Learned estimates of DFT results for real and hypothetical materials (not calculations)

With ML-r2SCAN, we obtain for a dilute Cu solute in zirconium (Zr) (#141) a heat of solution from its element of 0.48 eV.
Calculations on a monoclinic MoO2 (10-1)/GeF2 (100) junction with ML-r2SCAN+rVV10 (remark: this method failed a lab check) yield a work of separation of 0.72 J/m².
With ML-r2SCAN, we obtain for a (100)-oriented surface of Mg3MoN4 (#31) (from the bulk band edges) an ionization energy of 5.17 eV.
Calculations on a (111)-oriented surface of ScHf4TaSi4 (#128) with ML-r2SCAN yield a work function of 4.09 eV.
With ML-r2SCAN+rVV10 with HSE06 band edges, we obtain for I-42d AgGaS2(110) on F-43m InAs(110) a valence offset (film less substrate) of -0.81 eV.
Calculations on amorphous Si75Co14Ge11 oxide with ML-r2SCAN with HSE06's shift (remark: a learned potential made the glass; this method failed a lab check) yield an estimated Tauc gap of 5.40 eV.
With ML-HSE06, we obtain for BaNa2SiSe3S (#1) an electronic permittivity of 4.34.
Calculations on Sc2Cr5PtO20 (#57) with ML-HSE06 yield an estimated band gap of 2.81 eV.
With ML-r2SCAN, we obtain for HfNiAg (I4mm) a shear modulus of 59 GPa.
With an ML model of a dielectric-dependent hybrid + spin-orbit coupling, we obtain for SrHfO3/BaTi0.25Ge0.75O3 on LaAl0.25Sc0.75O3(001) (remark: this method failed a lab check) a hole barrier from the first layer into the second of -0.63 eV.
With ML-r2SCAN, we obtain for amorphous (HfO2)0.554(In2O3)0.205(SiO2)0.241 (remark: a learned potential made the glass) a static dielectric constant of 14.4.
Calculations on a (100)-oriented surface of PrIrGe (#216) with ML-r2SCAN yield a work function of 3.30 eV.
With ML-r2SCAN, we obtain for Mg and Zn on each other's sites in CaMg4Zn2 (#166) (charge: 0) an energy to exchange two nearby atoms of 0.45 eV.
With ML-r2SCAN, we obtain for the interface between crystalline MgHf and amorphous ZrO2 (remark: a learned potential made the glass) a unrelaxed work of separation of 3.66 J/m².
With ML-HSE06, we obtain for a (111)-oriented surface of BaMgCrF7 (#13) (from the bulk band edges) an ionization energy of 8.72 eV.
With ML-HSE06, we obtain for ZnAlF6 (P-4m2) an estimated band gap of 0.00 eV.
With ML-HSE06, we obtain for amorphous Sb34Se52Si14 (remark: a learned potential made the glass) an estimated gap without tail states of 2.01 eV.
Calculations on La2WO6 (#121) with ML-HSE06 yield a static dielectric constant of 13.6.
Calculations on Zr6Ti11Cd4N10 (P-1) with ML-r2SCAN yield a bulk modulus of 165 GPa.
Calculations on Sr4Si4C3 (#4) with ML-r2SCAN yield a hole mass of 1.38 m_e.
With ML-r2SCAN+rVV10, we obtain for Rb3SrY2Tl5Ag2Br20 (C2) an electron effective mass of 2.20 electron masses.
Calculations on the (101) surface of SrCu2In (Pnma) with ML-r2SCAN yield a work function of 2.45 eV.
Calculations on AcSc3Te6 (#11) with ML-r2SCAN yield an electronic permittivity of 11.2.
Calculations on amorphous Ge5Te90S5 with ML-r2SCAN+rVV10 (remark: a learned potential made the glass) yield a formation energy of 0.11 eV/atom.
With ML-r2SCAN+rVV10, we obtain for amorphous Si0.66Al0.22B0.12O0.075N1.17 (remark: a learned potential made the glass) a density of 2.99 g/cm³.
Calculations on tin niobate (SnNb2O6) (#15) (at 300 kelvin) with ML-r2SCAN+U yield an isotopically pure lattice thermal conductivity of 2.61 W/(m K).
With ML-r2SCAN+rVV10, we obtain for amorphous Ag33Se67 (remark: a learned potential made the glass) a density of 6.18 g/cm³.
Calculations on a Pb (111)/SrHfO3 (001) stack with ML-r2SCAN+rVV10 with HSE06 band edges yield an electron barrier of 2.07 eV.
Calculations on a neutral Pt vacancy in Hf3Tc2Pt (P4/mmm) (Pt-rich) with ML-r2SCAN+rVV10 yield a formation energy of 2.91 eV.
With ML-r2SCAN, we obtain for YPdAs3 (#10) an estimated band gap of 0.00 eV.
With ML-r2SCAN, we obtain for In4Ga6Fe3CuGe2 (#15) a formation energy of 0.03 eV per atom.
Calculations on MnRhSi (#129) with ML-r2SCAN yield a bulk modulus of 165 GPa.